ML estimates for known or invented materials.

With ML-r2SCAN+rVV10 with HSE06 band edges, we obtain for the cubic BaSe(100)/spinel ZnCr₂O₄(111) heterointerface a barrier height for holes going from the film to the substrate of 1.04 eV. Calculations on the (011) surface of Y6CP2 (P21/c) with ML-GGA-PBEsol yield a specific surface energy of 1.15 J/m^2. With ML-r²SCAN, we obtain for the Ti₄HfN₆(10-1) surface (C2/m, No. 12) a work function φ of 3.21 eV. Calculations on a-Si₀.₇Al₀.₃O₁.₅₉N₀.₁₈ on InGaP₂ with ML-r2SCAN with hybrid band edges (remark: a learned potential made the glass; this method failed a lab check) yield a conduction band offset (CBO, the insulator relative to the semiconductor) of 3.52 eV.